Surrogate-model predictions

V(110) (Im-3m) with a CrB$_4$(100) (Pnnm) overlayer by surrogate r2SCAN+rVV10 → work of interfacial separation 6.89 J/m²
BaZnOS(110) (Cmcm) with a TaRu(101) (P4/mmm) overlayer by surrogate r2SCAN+rVV10 (remark: this method failed a lab check: work of separation) → work of interfacial separation 2.69 J/m²
P63/mmc NiSb(0001) on R-3c CaCO3(0001) by surrogate r2SCAN+rVV10 (remark: this method failed a lab check: work of separation) → work of interfacial separation 0.91 J/m²
Bi(0001) (R-3m) with a Fe$_4$N(111) (Pm-3m) overlayer by surrogate r2SCAN+rVV10 → work of interfacial separation 1.91 J/m²
WC(10-10) (P-6m2) with a CuTe(001) (Pmmn) overlayer by surrogate r2SCAN+rVV10 → work of interfacial separation 0.56 J/m²
AgInSe$_2$(101) (I-42d) with a CaCl$_2$(100) (Pnnm) overlayer by surrogate r2SCAN+rVV10 → work of interfacial separation 0.35 J/m²
InS(010) (Pnnm) with a Hf$_5$Al$_3$N(10-11) (P6$_3$/mcm) overlayer by surrogate r2SCAN+rVV10 (remark: this method failed a lab check: work of separation) → work of interfacial separation 2.64 J/m²
NbSe$_3$(10-1) (P2$_1$/m) with a Mo(110) (Im-3m) overlayer by surrogate r2SCAN+rVV10 → work of interfacial separation 1.98 J/m²